Estimates for ideal, clean interfaces

At the surrogate r2SCAN+rVV10 level, cubic LaRh2(100) with a cubic HfW2(100) overlayer shows a W_sep of 5.54 J m⁻².
At the surrogate r2SCAN+rVV10 level, orthorhombic Bi2TeO6(010) with an orthorhombic MgGeN2(010) overlayer shows a W_sep of 2.67 J m⁻².
According to surrogate r2SCAN+rVV10, monoclinic MnPS3(001) with a B2 VTc(110) overlayer (remark: this method failed a lab check: work of separation) has a W_sep of 2.09 J m⁻².
At the surrogate r2SCAN+rVV10 level, tetragonal CsAgO(110) with a tetragonal TaMoN(001) overlayer (remark: this method failed a lab check: work of separation) shows a W_sep of 0.82 J m⁻².
At the surrogate r2SCAN+rVV10 level, the Pt(111)/W-terminated W2B(001) (CuAl2 type) interface (remark: this method has passed no lab check, and failed one on pairs that react) shows a W_sep of 6.25 J m⁻².
At the surrogate r2SCAN+rVV10 level, rhombohedral MgCN2(01-12) with a hexagonal Nb2AlC(10-10) overlayer (remark: this method failed a lab check: work of separation) shows a W_sep of 0.61 J m⁻².
According to surrogate r2SCAN+rVV10, fluorite-type NiSi2(111) with a cubic YbHg(111) overlayer has a W_sep of 2.04 J m⁻².
According to surrogate r2SCAN+rVV10, InSe(0001) [P63/mmc] with a rhombohedral ScCl3(0001) overlayer has a W_sep of 0.18 J m⁻².
According to surrogate r2SCAN+rVV10, the Sb(0001)/Pd2Si(0001) (Fe2P type) interface (remark: this method has passed no lab check, and failed one on pairs that react) has a W_sep of 1.26 J m⁻².
According to surrogate r2SCAN+rVV10, tetragonal Hf5Te4(110) with an anti-ThCr2Si2-type Gd2BiO2(101) overlayer has a W_sep of 1.14 J m⁻².
At the surrogate r2SCAN+rVV10 level, cubic GaAs(111)B with an AlB2-type YbSi2(11-20) overlayer (remark: this method failed a lab check: work of separation) shows a W_sep of 1.61 J m⁻².
According to surrogate r2SCAN+rVV10, Pnma PdGe(011) on R-3m Sb(0001) has a W_sep of 0.77 J m⁻².
According to surrogate r2SCAN+rVV10, Pt3Sn(111) on Pd2Si(11−21) (Fe2P structure) (remark: this method has passed no lab check, and failed one on pairs that react) has a W_sep of 3.02 J m⁻².
According to surrogate r2SCAN+rVV10, 413 MAX phase AlTi4N3(0001) with a hcp Lu(10-11) overlayer has a W_sep of 3.41 J m⁻².
According to surrogate r2SCAN+rVV10, Fm-3m TbTe(100) on P4/mbm Mo3B2(100) has a W_sep of 2.45 J m⁻².
According to surrogate r2SCAN+rVV10, C2/m TaSb2(10-1) on Cmcm NbB(001) has a W_sep of 1.9 J m⁻².